Within ML-r2SCAN+rVV10 with HSE06 band edges, monolayer ZrSe2 supported on CuZn(110) (remark: this method failed a lab check) is found to have an n-type SBH of 0.24 eV.
monolayer PtS2 supported on Al(100) was studied in ML-r2SCAN+rVV10 with HSE06 band edges (remark: this method failed a lab check), where its n-type SBH equals 1.09 eV.
monolayer MoS2 supported on Mg(10-10) was studied in ML-r2SCAN+rVV10 with HSE06 band edges (remark: this method failed a lab check), where its n-type SBH equals 0.35 eV.
Within ML-r2SCAN+rVV10 with HSE06 band edges, monolayer α-In2Se3 (tetrahedral In down) supported on Ru(0001) (remark: this method failed a lab check) is found to have an n-type SBH of 0.15 eV.
monolayer GeS on Mo(110) was studied in ML-r2SCAN+rVV10 with HSE06 band edges (remark: this method failed a lab check), where its n-type SBH equals 1.04 eV.
monolayer antimonene on Ti(11-20) was studied in ML-r2SCAN+rVV10 with HSE06 band edges (remark: this method failed a lab check), where its n-type SBH equals 1.27 eV.
monolayer antimonene supported on Ru(10-10) was studied in ML-r2SCAN+rVV10 with HSE06 band edges (remark: this method failed a lab check), where its n-type SBH equals 0.96 eV.
Within ML-r2SCAN+rVV10 with HSE06 band edges, monolayer SnSe2 supported on Ir(100) (remark: this method failed a lab check) is found to have an n-type SBH of 0.27 eV.
monolayer SnS2 supported on Zn(10-10) was studied in ML-r2SCAN+rVV10 with HSE06 band edges (remark: this method failed a lab check), where its n-type SBH equals 0.18 eV.
Within ML-r2SCAN+rVV10 with HSE06 band edges, monolayer BiOBr supported on Tl(0001) (remark: this method failed a lab check) is found to have an n-type SBH of -0.52 eV.
monolayer GaSe supported on NbS2 was studied in ML-r2SCAN+rVV10 with HSE06 band edges (remark: this method failed a lab check), where its n-type SBH equals 2.46 eV.
Within ML-r2SCAN+rVV10 with HSE06 band edges, monolayer ZrNCl on Zn(10-10) (remark: this method failed a lab check) is found to have an n-type SBH of 0.21 eV.
monolayer MoSe2 on AuAl2(111) was studied in ML-r2SCAN+rVV10 with HSE06 band edges (remark: this method failed a lab check), where its n-type SBH equals 0.64 eV.
Within ML-r2SCAN+rVV10 with HSE06 band edges, monolayer MoSe2 supported on CoSi2(110) (remark: this method failed a lab check) is found to have an n-type SBH of 0.68 eV.
monolayer InSe supported on VS2 was studied in ML-r2SCAN+rVV10 with HSE06 band edges (remark: this method failed a lab check), where its n-type SBH equals 1.40 eV.
monolayer GaS supported on NiSi2(110) was studied in ML-r2SCAN+rVV10 with HSE06 band edges (remark: this method failed a lab check), where its n-type SBH equals 1.08 eV.
Within ML-r2SCAN+rVV10 with HSE06 band edges, monolayer α-In2Se3 (octahedral In down) supported on NbC(100) (remark: this method failed a lab check) is found to have an n-type SBH of -0.53 eV.
Within ML-r2SCAN+rVV10 with HSE06 band edges, monolayer ZrS3 on Pb(111) (remark: this method failed a lab check) is found to have an n-type SBH of 0.06 eV.
Within ML-r2SCAN+rVV10 with HSE06 band edges, monolayer SnO supported on HfTe2 (remark: this method failed a lab check) is found to have an n-type SBH of 2.63 eV.
Within ML-r2SCAN+rVV10 with HSE06 band edges, monolayer α-In2Se3 (octahedral In down) supported on Ag(110) (remark: this method failed a lab check) is found to have an n-type SBH of -0.57 eV.
monolayer α-In2Se3 (tetrahedral In down) supported on Ag(100) was studied in ML-r2SCAN+rVV10 with HSE06 band edges (remark: this method failed a lab check), where its n-type SBH equals 0.12 eV.
Within ML-r2SCAN+rVV10 with HSE06 band edges, monolayer Sb2Te3 supported on Ru(10-10) (remark: this method failed a lab check) is found to have an n-type SBH of -0.13 eV.
monolayer SnSe2 supported on Pt(100) was studied in ML-r2SCAN+rVV10 with HSE06 band edges (remark: this method failed a lab check), where its n-type SBH equals 0.16 eV.